Estimated by a model fitted to DFT

formula  symmetry  case  theory  remark  result
monoclinic HfO2  -  Li interstitial and the Be interstitial on neighbouring sites  ML-predicted HSE06  -  binding energy evaluated at the conduction band's bottom 0.45 eV
zinc-blende InP  F-43m  nearest-neighbor pair of tantalum at an indium site and a manganese atom occupying an indium site  ML-estimated HSE06  shallow levels aren't counted  energy of the +1/0 transition above the valence band top 1.16 eV
4H-SiC  P63mc  Br_Si substitution beside Al in place of one Si atom  estimated HSE06  -  binding energy with the Fermi level at mid-gap 0.63 eV
bixbyite Y2O3  -  nearest-neighbour pair of the O_i defect and the Fe_Y substitutional defect  ML-HSE06  shallow levels aren't counted  depth of the +2/+1 level below the CBM 5.05 eV
α-Al2O3  -  complex of substitutional fluorine on the oxygen sublattice and selenium in place of one oxygen atom  ML-estimated HSE06  -  pair binding energy for a Fermi level at the valence band's top -0.78 eV
HfZrO4  Pc  Ga on Hf's site next to Si on O's site, an ordered alloy  ML-estimated HSE06  shallow levels aren't counted  ε(+1/-1) above the valence band maximum 3.4 eV
rhombohedral LaAlO3  -  first-neighbour pair formed by Mo at a site normally held by Al and interstitial F  ML-estimated HSE06  -  stabilization energy of the pair in Mo_Al(-1) + F_i(-1) → Mo_Al–F_i(-2) 0.25 eV
low quartz (SiO2)  -  Ba substituting for Si paired with the Be_Si substitutional defect at nearest-neighbour distance  ML-estimated HSE06  -  charge-neutral pair binding energy 3.86 eV
2H-WSe2  -  P_Se-P_Se complex  surrogate HSE06  -  binding energy for all-neutral constituents 0.46 eV